A fitted model's guesses for real and hypothetical materials (not first-principles results).

formula, functional, ΦBn [eV]
Ir(001)/MgF2(100) (rutile structure) interface, ML-r²SCAN+rVV10 with HSE06 band edges, 3.59
Pd(111)/HfO2(001) (tetragonal zirconia structure) interface, ML-r²SCAN+rVV10 with HSE06 band edges, 2.37
La(001)/MgWO4(010) (wolframite structure) interface, ML-r²SCAN+rVV10 with HSE06 band edges, 0.47
Mo(110)/Si3N4(0001) (β-silicon nitride structure) interface, ML-r²SCAN+rVV10 with HSE06 band edges, 3.61
Ni(001)/SiC(110) (zinc blende structure) interface, ML-r²SCAN+rVV10 with HSE06 band edges, 0.72
Ir(001) on Ca-ended CaSnO3(010) (orthorhombic perovskite structure), ML-r²SCAN+rVV10 with HSE06 band edges, 0.87
Cu3Au(111)/MgO(001) (rock salt structure) interface, ML-r²SCAN+rVV10 with HSE06 band edges, 3.89
Cd(0001)/LiGaO2(100) (β-NaFeO2 structure) interface, ML-r²SCAN+rVV10 with HSE06 band edges, 1.74
TiAl(101)/ZnF2(100) (rutile structure) interface, ML-r²SCAN+rVV10 with HSE06 band edges, 1.12
CuZn(110)/Ca-terminated CaTiO3(010) (orthorhombic perovskite structure) interface, ML-r²SCAN+rVV10 with HSE06 band edges, 1.09
Nb(110) on CaTiO3(001) (orthorhombic perovskite structure), ML-r²SCAN+rVV10 with HSE06 band edges, -0.02
Au(111)/BeO(11−20) (wurtzite structure) interface, ML-r²SCAN+rVV10 with HSE06 band edges, 5.69
Pb(111)/CaWO4(112) (scheelite structure) interface, ML-r²SCAN+rVV10 with HSE06 band edges, 1.12
RuAl(110)/Sn-terminated SrSnO3(010) (orthorhombic perovskite structure) interface, ML-r²SCAN+rVV10 with HSE06 band edges, 0.66
Pt(001)/PbF2(111) (fluorite structure) interface, ML-r²SCAN+rVV10 with HSE06 band edges, 3.21
Sb(0001)/V2O5(001) (shcherbinaite structure) interface, ML-r²SCAN+rVV10 with HSE06 band edges, 0.54
Ag(111)/Si2N2O(010) (sinoite structure) interface, ML-r²SCAN+rVV10 with HSE06 band edges, 4.32
Cu(111)/NaTaO3(010) (orthorhombic perovskite structure) interface, ML-r²SCAN+rVV10 with HSE06 band edges, 0.60
CuAu(101)/MgWO4(010) (wolframite structure) interface, ML-r²SCAN+rVV10 with HSE06 band edges, 1.23
Pt(001)/CaTiO3(001) (orthorhombic perovskite structure) interface, ML-r²SCAN+rVV10 with HSE06 band edges, 0.82
Os(0001)/BaSO4(001) (baryte structure) interface, ML-r²SCAN+rVV10 with HSE06 band edges, 4.29
Ru(0001)/Li2O(111) (antifluorite structure) interface, ML-r²SCAN+rVV10 with HSE06 band edges, 5.19
Cu(111)/MgO(110) (rock salt structure) interface, ML-r²SCAN+rVV10 with HSE06 band edges, 3.15
Ca(111)/BiOCl(001) (matlockite structure) interface, ML-r²SCAN+rVV10 with HSE06 band edges, -0.10